Estimates from a network trained on simulations for known or invented materials.

Within ML-r²SCAN+rVV10, a cubic Li$_{2}$ScAs(110) slab (F$\bar{4}$3m) is found to have a surface energy of 0.70 J m⁻². a triclinic ordered Zr$_{0.125}$Ti$_{0.875}$S$_{2}$(012) slab (P1) was studied in ML-r2SCAN, where its surface energy equals 0.34 J m⁻².